This document contains no calculations or measurements, only machine-learned estimates of what each named method would give. Some random noise has been added.

Checked the ML-estimated HSE06 binding energy (energy released when two neutral defects form a neutral pair) for the Si_Te substitutional defect as a nearest neighbour of an interstitial Co atom in CdTe (F-43m) and got about 2.40 eV.
Checked the ML-estimated HSE06 complex binding energy (sum of the two neutral formation energies minus that of the neutral pair) for the nearest-neighbour configuration of Cl at an interstitial site and substitutional P on the Y site in Y2O3 (Ia-3) and got about 4.92 eV.
Modelling the Y-on-Ge substitution in the first coordination shell of the Mo_i defect in GeO2 (P3121) with ML-estimated HSE06, one finds that the pair binding strength (energy by which the neutral pair lies below its separate neutral constituents) is about 5.6 eV.
For the complex binding energy (sum of the two neutral formation energies minus that of the neutral pair) of InGaAs2 containing Bi substituting for As and interstitial Cl as nearest neighbours, ML-estimated HSE06 yields about 0.4 eV.
The pairing energy (isolated neutral defects minus neutral pair, positive if bound) that ML-estimated HSE06 assigns to the F interstitial as a nearest neighbour of C substituting for Te in zinc-blende ZnTe is about 1.6 eV.
Evaluating the pair binding energy for the 1NN complex of interstitial Zr with a single Zr interstitial in ZnTe (F-43m) (remark: all defects neutral) with ML-estimated HSE06 gives 0.9 eV.
When one C atom in an interstitial position directly beside substitutional F on the As site in In0.5Ga0.5As, with In and Ga in alternate (001) planes (the real alloy is mostly random) is treated with ML-estimated HSE06, the defect binding energy (pair and separate parts all uncharged, positive means bound) is 1.9 eV.
The entry for a defect pair in SrTiO3 with one Ni atom in place of a host Ti atom next to a single In atom replacing Ti records the ML-estimated HSE06 neutral complex binding energy as about 0.08 eV.
[ML-estimated HSE06] The defect-defect binding energy for a single Mn interstitial trapped at a vacancy on the O sublattice in HfO2 (P21/c) (remark: all defects neutral) is 1.55 eV.
With the ML-estimated HSE06 functional, the neutral complex binding energy for substitutional Zr on the Te site as a nearest neighbour of an extra N atom on the monolayer in monolayer MoTe2 works out to about 2.42 eV.
For the binding energy (drop in energy from two distant neutral defects to one neutral pair) of rhombohedral LaAlO3 containing Pd occupying one La site and the Se-on-O substitution as nearest neighbours, ML-estimated HSE06 yields 2.65 eV.
